{"formula": "β-(InₓGa₁₋ₓ)₂O₃ (x = 0.25)/β-Ga₂O₃ heterojunction, (2̄01) orientation, at the in-plane lattice constant of β-Al₁.₂₅Ga₀.₇₅O₃", "xc": "an ML model of a dielectric-dependent hybrid + SOC", "remark": "this method failed a lab check", "valence band step from β-Ga₂O₃ to β-In₀.₅Ga₁.₅O₃ [eV]": 0.4}
{"formula": "LaAl0.25In0.75O3/PbTiO3 on SrHf0.5Ti0.5O3(001)", "xc": "an ML model of a dielectric-dependent hybrid + SOC", "remark": "this method failed a lab check", "valence band step from PbTiO₃ to LaAl₀.₂₅In₀.₇₅O₃ [eV]": -0.9}
{"formula": "NaSbO₃/SrₓPb₁₋ₓZrO₃ (x = 0.5) heterojunction, (001) orientation, at the in-plane lattice constant of NdScO₃", "xc": "an ML model of a dielectric-dependent hybrid + SOC", "remark": "this method failed a lab check", "valence band step from Sr₀.₅Pb₀.₅ZrO₃ to NaSbO₃ [eV]": -1.5}
{"formula": "KNbO₃/KₓAg₁₋ₓTaO₃ (x = 0.5) heterojunction, (001) orientation, at the in-plane lattice constant of BiIn₀.₇₅Lu₀.₂₅O₃", "xc": "an ML model of a dielectric-dependent hybrid + SOC", "remark": "this method failed a lab check", "valence band step from K₀.₅Ag₀.₅TaO₃ to KNbO₃ [eV]": 0.1}
{"formula": "LaScO₃/SrHfO₃ heterojunction, (001) orientation, at the in-plane lattice constant of SrZr₀.₅Sn₀.₅O₃", "xc": "an ML model of a dielectric-dependent hybrid + SOC", "remark": "this method failed a lab check", "valence band step from SrHfO₃ to LaScO₃ [eV]": 0.5}
{"formula": "BaₓSr₁₋ₓTiO₃ (x = 0.5)/LaAlₓSc₁₋ₓO₃ (x = 0.5) heterojunction, (001) orientation, at the in-plane lattice constant of SrTiO₃", "xc": "an ML model of a dielectric-dependent hybrid + SOC", "remark": "this method failed a lab check", "valence band step from LaAl₀.₅Sc₀.₅O₃ to Ba₀.₅Sr₀.₅TiO₃ [eV]": 0.4}
{"formula": "SrTiO₃/LaGaₓSc₁₋ₓO₃ (x = 0.25) heterojunction, (001) orientation, at the in-plane lattice constant of KTaO₃", "xc": "an ML model of a dielectric-dependent hybrid + SOC", "remark": "this method failed a lab check", "valence band step from LaGa₀.₂₅Sc₀.₇₅O₃ to SrTiO₃ [eV]": 0.3}
{"formula": "SrSnO₃/AgTaO₃ heterojunction, (001) orientation, at the in-plane lattice constant of LaAl₀.₂₅Sc₀.₇₅O₃", "xc": "an ML model of a dielectric-dependent hybrid + SOC", "remark": "this method failed a lab check", "valence band step from AgTaO₃ to SrSnO₃ [eV]": -1.2}
{"formula": "NaSbO3/Ba0.5Pb0.5TiO3 on AgSbO3(001)", "xc": "an ML model of a dielectric-dependent hybrid + SOC", "remark": "this method failed a lab check", "valence band step from Ba₀.₅Pb₀.₅TiO₃ to NaSbO₃ [eV]": -1.8}
{"formula": "β-(InₓGa₁₋ₓ)₂O₃ (x = 0.125)/β-AlGaO₃ heterojunction, (001) orientation, at the in-plane lattice constant of β-Al₁.₅Ga₀.₅O₃", "xc": "an ML model of a dielectric-dependent hybrid + SOC", "remark": "this method failed a lab check", "valence band step from β-AlGaO₃ to β-In₀.₂₅Ga₁.₇₅O₃ [eV]": 0.2}
{"formula": "KTaₓSb₁₋ₓO₃ (x = 0.5)/SrₓPb₁₋ₓTiO₃ (x = 0.5) heterojunction, (001) orientation, at the in-plane lattice constant of SrTiO₃", "xc": "an ML model of a dielectric-dependent hybrid + SOC", "remark": "this method failed a lab check", "valence band step from Sr₀.₅Pb₀.₅TiO₃ to KTa₀.₅Sb₀.₅O₃ [eV]": -1.7}
{"formula": "Ba0.5Ca0.5SnO3/PbZr0.25Ti0.75O3 on Ba0.5Pb0.5TiO3(001)", "xc": "an ML model of a dielectric-dependent hybrid + SOC", "remark": "this method failed a lab check", "valence band step from PbZr₀.₂₅Ti₀.₇₅O₃ to Ba₀.₅Ca₀.₅SnO₃ [eV]": -1.8}